## La₃AgGeO₇ (P6₃)
ML-r²SCAN with spin–orbit coupling results
energy separation of the spin-split valence bands: 24.69 meV

## TlAlNiO₄ (Pna2₁)
ML-r²SCAN with spin–orbit coupling results
energy separation of the spin-split valence bands: 0.29 meV

## SrZn3Sn4O12 (Im-3)
ML-r²SCAN with spin–orbit coupling results
energy separation of the spin-split valence bands: 0.00 meV

## K₂PbTe₂ (C2/c)
ML-r²SCAN with spin–orbit coupling results
energy separation of the spin-split valence bands: 0.00 meV